Rh (Fm-3m), dilute Ag impurity by ML-DFT-r2SCAN → heat of solution from its element 1.13 eV
A15 Mo, dilute Al impurity by ML-DFT-r2SCAN → heat of solution from its element -0.65 eV
body-centered cubic Ta, dilute Ir impurity by ML-DFT-r2SCAN → heat of solution from its element -1.91 eV
V (Fm-3m), dilute Ru impurity by ML-DFT-r2SCAN → heat of solution from its element -1.20 eV
In (P6₃/mmc), dilute Sb impurity by ML-DFT-r2SCAN → heat of solution from its element 0.35 eV
Sb (R-3m), dilute P impurity by ML-r2SCAN+rVV10 → heat of solution from its element 0.44 eV
La (P63/mmc), dilute Sb solute by ML-DFT-r2SCAN → heat of solution from its element -2.39 eV
body-centered cubic Ni, dilute Se impurity by ML-DFT-r2SCAN → heat of solution from its element 0.58 eV
Co (P63/mmc), dilute Bi solute by ML-DFT-r2SCAN → heat of solution from its element 2.70 eV
C (P6₃/mmc), dilute Y impurity by ML-r2SCAN+rVV10 → heat of solution from its element 6.16 eV
Bi (C2/m), dilute Ru impurity by ML-r2SCAN+rVV10 → heat of solution from its element 1.94 eV
fcc Ru, dilute Pt impurity by ML-DFT-r2SCAN → heat of solution from its element 0.06 eV
Zr (P6₃/mmc), dilute Mo impurity by ML-DFT-r2SCAN → heat of solution from its element 1.24 eV
Ag (P63/mmc), dilute Ta solute by ML-DFT-r2SCAN → heat of solution from its element 2.20 eV
Hf (P6₃/mmc), dilute Ba impurity by ML-DFT-r2SCAN → heat of solution from its element 3.07 eV
P (Cmce), dilute Se impurity by ML-r2SCAN+rVV10 → heat of solution from its element 0.46 eV
Mn (Im-3m), dilute La impurity by ML-DFT-r2SCAN → heat of solution from its element 2.37 eV
hexagonal close-packed Os, dilute Cu impurity by ML-DFT-r2SCAN → heat of solution from its element 1.38 eV
Zn (Im-3m), dilute Mg solute by ML-DFT-r2SCAN → heat of solution from its element 0.03 eV